{"compound": "K7RbNi2Br12", "space_group": "R-3c", "system": "at 300 K", "method": "ML-r2SCAN+U+rVV10", "four-phonon share of heat-carrying phonon scattering in per cent": 12.4}
{"compound": "Ta8Mo4Cr", "space_group": "C2/m", "method": "ML-DFT-r2SCAN", "Im ε_inter at ħω = 5 eV": 16.7}